Values estimated by a neural network (not first-principles results)

ML-r²SCAN+rVV10 predicts that CsClS3 (Cmcm) (at 300 kelvin) has a κL of 0.72 W/mK. ML-DFT-r2SCAN gives Hf2Ac2O7 (Fd-3m) (at 300 kelvin) a κL of 3.08 W/mK. ML-DFT-r2SCAN predicts that KGdMo2O8 (P2/c) (at 300 kelvin) has a κL of 1.23 W/mK. ML-DFT-r2SCAN gives La2Ti5O13 (Pba2) (at 300 K) a κL of 1.90 W/mK. ML-r²SCAN+U predicts that AgFeF5 (C2/c) (at 300 kelvin) has a κL of 2.01 W/mK. ML-DFT-r2SCAN gives Sr3LiH2NF2 (P-1) (at 300 kelvin) a κL of 2.77 W/mK. ML-r²SCAN+rVV10 gives Zn2Be7S8 (P-4m2) (at 300 K) a κL of 28.9 W/mK. ML-r²SCAN+rVV10 gives GeSe2S4 (Pbca) (at 300 kelvin) a κL of 1.20 W/mK. ML-r²SCAN+rVV10 predicts that CsCuUSe3 (Cmcm) (at 300 kelvin) has a κL of 1.96 W/mK. ML-r²SCAN+U gives Sr3MgV12O32 (I4122) (at 300 K) a κL of 1.45 W/mK. ML-DFT-r2SCAN gives Pb2B2S5 (Cmcm) (at 300 kelvin) a κL of 0.64 W/mK. ML-r²SCAN+U gives BiNiF5 (C2/c) (at 300 kelvin) a κL of 1.66 W/mK. ML-DFT-r2SCAN gives Na2HfMoO6 (I-4m2) (at 300 K) a κL of 2.83 W/mK. ML-DFT-r2SCAN predicts that Ac2(CN2)S2 (C2/m) (at 300 K) has a κL of 6.7 W/mK. ML-DFT-r2SCAN gives Nd3ZnAlS7 (P6_3) (at 300 kelvin) a κL of 1.78 W/mK. ML-r²SCAN+rVV10 predicts that TmAlCl2O2 (P4/nmm) (at 300 kelvin) has a κL of 7.1 W/mK.